{"formula": "tetragonal scandium bismuth telluride (Sc₃Bi₂Te)", "sg": "I4/mmm", "case": "(110) surface plane", "xc": "ML-r2SCAN", "surface energy γ [J/m²]": 0.4}